A fitted model's guesses for possibly hypothetical materials

ML-r2SCAN gives crystalline Ta3HfN4 on amorphous HfSiO4 (remark: a learned potential made the glass; this method failed a lab check) an effective workfunction Φ_eff of 4.83 eV.